- Ga2SbP [I-42d], Si on Ga's site: an ML model of the study of a defect (r2SCAN+rVV10, against HSE06's band edges) (remark: further charges may be stable) defect's formation energy in mid-gap, under the growth that favours it 0.84 eV
- monoclinic Cu2P2S6 [C2/m], V_S, at the chemical potential limit most favorable to the defect: ML-r2SCAN+rVV10 with HSE06 band edges (remark: further charges may be stable) formation energy with Fermi level in mid gap 0.69 eV
- tetragonal Zn4Si4As7P [P-4m2], V_As, at the chemical potential limit most favorable to the defect: ML-r2SCAN+rVV10 with HSE06 band edges (remark: further charges may be stable) formation energy with Fermi level in mid gap 2.26 eV
- orthorhombic PdLi2Br4 [Cmce], Se_Br: an ML model of the study of a defect (r2SCAN+rVV10, against HSE06's band edges) (remark: further charges may be stable) defect's formation energy in mid-gap, under the growth that favours it 1.75 eV
- LaNbO4 [C2/c], interstitial H, in the growth that favours it most: ML-r2SCAN with HSE06 band edges (remark: further charges may be stable) formation energy with Fermi level in mid gap 0.62 eV
- RuTiO4 [P2/c], Al on Ru's site, in the growth that favours it most: ML-r2SCAN with HSE06 band edges (remark: further charges may be stable) formation energy with Fermi level in mid gap 0.62 eV
- monoclinic Ca3TeO6 [P21/c], Li_i, at the chemical potential limit most favorable to the defect: ML-r2SCAN with HSE06 band edges (remark: further charges may be stable) formation energy with Fermi level in mid gap 1.08 eV
- tetragonal In4Na3CsTe8 [P4/mcc], V_Na, at the chemical potential limit most favorable to the defect: ML-r2SCAN+rVV10 with HSE06 band edges (remark: further charges may be stable) formation energy with Fermi level in mid gap 0.47 eV
- hexagonal BiB3F12 [P63/m], H_i, at the chemical potential limit most favorable to the defect: ML-r2SCAN with HSE06 band edges (remark: further charges may be stable) formation energy with Fermi level in mid gap 0.62 eV
- FeSnTe2 [I-42d], Te vacancy, in the growth that favours it most: ML-r2SCAN+rVV10 with HSE06 band edges (remark: further charges may be stable) formation energy with Fermi level in mid gap 2.03 eV
- WO3 [P21/c], V on W's site: an ML model of the study of a defect (r2SCAN, against HSE06's band edges) (remark: further charges may be stable) defect's formation energy in mid-gap, under the growth that favours it 1.28 eV
- orthorhombic Y2Te3 [Fddd], O_Te, at the chemical potential limit most favorable to the defect: ML-r2SCAN+rVV10 with HSE06 band edges (remark: further charges may be stable) formation energy with Fermi level in mid gap 1.45 eV
- CaLiN [P-62m], N vacancy, in the growth that favours it most: ML-r2SCAN with HSE06 band edges (remark: further charges may be stable) formation energy with Fermi level in mid gap 0.35 eV
- SrCuScSe2S [Cmcm], interstitial H, in the growth that favours it most: ML-r2SCAN with HSE06 band edges (remark: further charges may be stable) formation energy with Fermi level in mid gap 1.91 eV
- tetragonal ZnHgMg2S4 [I-42m], Pt_Hg, at the chemical potential limit most favorable to the defect: ML-r2SCAN with HSE06 band edges (remark: further charges may be stable) formation energy with Fermi level in mid gap 2.01 eV
- monoclinic Zn2Sr2As3 [C2/m], O_As, at the chemical potential limit most favorable to the defect: ML-r2SCAN with HSE06 band edges (remark: further charges may be stable) formation energy with Fermi level in mid gap 2.00 eV
- monoclinic GeP [C2/m], Hf_i: an ML model of the study of a defect (r2SCAN+rVV10, against HSE06's band edges) (remark: further charges may be stable) defect's formation energy in mid-gap, under the growth that favours it 3.73 eV
- orthorhombic NdSBr [Pca21], Sb_S: an ML model of the study of a defect (r2SCAN+rVV10, against HSE06's band edges) (remark: further charges may be stable) defect's formation energy in mid-gap, under the growth that favours it 1.67 eV
- monoclinic Ga4SiO8 [C2/m], H_i: an ML model of the study of a defect (r2SCAN, against HSE06's band edges, with one trapped carrier's self-interaction removed) (remark: further charges may be stable) defect's formation energy in mid-gap, under the growth that favours it 0.26 eV
- orthorhombic Mo3Bi2O12 [Pbcn], Au_i, at the chemical potential limit most favorable to the defect: ML-r2SCAN with HSE06 band edges (remark: further charges may be stable) formation energy with Fermi level in mid gap 1.15 eV
- orthorhombic MgGeP2 [Pna21], Ge_Mg, at the chemical potential limit most favorable to the defect: ML-r2SCAN with HSE06 band edges (remark: further charges may be stable) formation energy with Fermi level in mid gap 1.22 eV
- orthorhombic InMg5Si3Sb2P [P2221], Mg_Si, at the chemical potential limit most favorable to the defect: ML-r2SCAN+rVV10 with HSE06 band edges (remark: further charges may be stable) formation energy with Fermi level in mid gap 1.46 eV
- triclinic N3H12CsSn4Cl12 [P1], S_Cl: an ML model of the study of a defect (r2SCAN+rVV10, against HSE06's band edges, with one trapped carrier's self-interaction removed) (remark: further charges may be stable) defect's formation energy in mid-gap, under the growth that favours it 0.37 eV
- orthorhombic BiAgCa2S4 [Fmm2], Mg_Ca, at the chemical potential limit most favorable to the defect: ML-r2SCAN with HSE06 band edges (remark: further charges may be stable) formation energy with Fermi level in mid gap 0.24 eV